Learned estimates of DFT results (not first-principles results):

* intermetallic SrIrSn$_3$ (P4/nmm): ML-r²SCAN interband part of Im ε(ω) at a photon energy of 1 eV 31.4
* intermetallic W$_2$AuGa$_3$ (Fmmm): ML-r²SCAN interband part of Im ε(ω) at a photon energy of 1 eV 29.2
* Y$_5$Al$_5$Sb (yttrium aluminum antimonide) (P-6m2): ML-r²SCAN interband part of Im ε(ω) at a photon energy of 1 eV 30.6
* Pd3Se8 (R-3): ML-r²SCAN interband part of Im ε(ω) at a photon energy of 1 eV 19.6
* ScTi$_2$N$_2$ (scandium titanium nitride) (R-3m): ML-r²SCAN interband part of Im ε(ω) at a photon energy of 1 eV 25.3
* Hf$_2$Bi$_3$Ge (hafnium bismuth germanide) (R-3m): ML-r²SCAN interband part of Im ε(ω) at a photon energy of 1 eV 37.5
* intermetallic GaWCo$_2$ (Pmma): ML-r²SCAN interband part of Im ε(ω) at a photon energy of 1 eV 36.2
* Ti2AgIn3 (R-3m): ML-r²SCAN interband part of Im ε(ω) at a photon energy of 1 eV 29.1
* intermetallic Ti$_{13}$Nb$_{14}$Cu$_2$Ir$_3$ (R-3): ML-r²SCAN interband part of Im ε(ω) at a photon energy of 1 eV 57
* intermetallic Mg$_3$AgZn$_8$ (P3m1): ML-r²SCAN interband part of Im ε(ω) at a photon energy of 1 eV 60
* intermetallic Ta$_6$VRu$_5$ (Cmmm): ML-r²SCAN interband part of Im ε(ω) at a photon energy of 1 eV 39.1
* NiIrAu (C2/m): ML-r²SCAN interband part of Im ε(ω) at a photon energy of 1 eV 67
* intermetallic Sr$_2$AlIrSn$_4$ (Amm2): ML-r²SCAN interband part of Im ε(ω) at a photon energy of 1 eV 22.5
* Al2Ga4Sn4Ge2Rh3 (Cmmm): ML-r²SCAN interband part of Im ε(ω) at a photon energy of 1 eV 43.8
* intermetallic Ti$_3$ZnIn (C2/m): ML-r²SCAN interband part of Im ε(ω) at a photon energy of 1 eV 35.7
* LaYFe$_4$Si$_4$ (lanthanum yttrium iron silicide) (P4/mmm): ML-r²SCAN interband part of Im ε(ω) at a photon energy of 1 eV 31.2
* intermetallic La$_8$Co$_8$PtAu$_3$ (P-31m): ML-r²SCAN interband part of Im ε(ω) at a photon energy of 1 eV 34.7
* intermetallic W$_2$RhSn (P2/m): ML-r²SCAN interband part of Im ε(ω) at a photon energy of 1 eV 30.7
* Pd$_2$V$_3$TeS$_6$ (P-62m): ML-r²SCAN interband part of Im ε(ω) at a photon energy of 1 eV 17.7
* HfTi4Al (Cmmm): ML-r²SCAN interband part of Im ε(ω) at a photon energy of 1 eV 43.4
* intermetallic PmPdIn (P-62m): ML-r²SCAN interband part of Im ε(ω) at a photon energy of 1 eV 24.8
* Hf5In3 (P4/mmm): ML-r²SCAN interband part of Im ε(ω) at a photon energy of 1 eV 29.7
* intermetallic ScIn$_2$Bi$_2$ (Cmcm): ML-r²SCAN+rVV10 interband part of Im ε(ω) at a photon energy of 1 eV 59
* Zn17GaBi15Rh6 (P2/m): ML-r²SCAN interband part of Im ε(ω) at a photon energy of 1 eV 34.9
* La$_2$Cu$_3$ZnGe$_4$ (lanthanum copper zinc germanide) (P-4m2): ML-r²SCAN interband part of Im ε(ω) at a photon energy of 1 eV 23.0
* GeAsSe$_3$ (P2$_1$/m): ML-r²SCAN+rVV10 interband part of Im ε(ω) at a photon energy of 1 eV 8.5
* AuCu$_2$Si (gold copper silicide) (Cm): ML-r²SCAN interband part of Im ε(ω) at a photon energy of 1 eV 31.2
* intermetallic CoRu$_2$Pt$_2$Al$_4$ (I4/mmm): ML-r²SCAN interband part of Im ε(ω) at a photon energy of 1 eV 25.3
* intermetallic MgLi$_4$Cu$_2$ (Pmm2): ML-r²SCAN+rVV10 interband part of Im ε(ω) at a photon energy of 1 eV 27.1
* Ca2MgGePd2 (P213): ML-r²SCAN interband part of Im ε(ω) at a photon energy of 1 eV 31.0
* N$_6$AgPd$_2$ (C2/m): ML-r²SCAN interband part of Im ε(ω) at a photon energy of 1 eV 15.0
* intermetallic La$_6$Ni$_3$Ru$_5$W$_4$ (P4/nmm): ML-r²SCAN interband part of Im ε(ω) at a photon energy of 1 eV 37.0